Estimated by a model fitted to DFT

1. Pd(001)/PdCoO2(01−11) (delafossite structure) interface: ML-estimated r2SCAN+rVV10 (remark: this method has passed no lab check, and failed one on pairs that react) W_sep 2.11 J m⁻²